Estimates for ideal, clean interfaces

[ML-predicted r²SCAN+rVV10] Pm-3m TbZn(110) on F-43m BAs(110) (remark: this method failed a lab check: work of separation): ideal work of separation = 2.45 J/m2
[ML-predicted r²SCAN+rVV10] Fm-3m Fe3Al(100) on Pm-3m VTc(100): ideal work of separation = 5.18 J/m2